# Machine-learning estimates for possibly hypothetical materials

ML-r2SCAN with HSE06 band edges predicts that a Sr5Ge3/β-Ga2O3(001) Schottky junction (remark: this method failed a lab check) has an electron barrier of 0.05 eV. ML-r2SCAN+rVV10 gives single-layer Bi2Se3 on an Ir(100) electrode a unrelaxed work of separation of 3.33 J/m².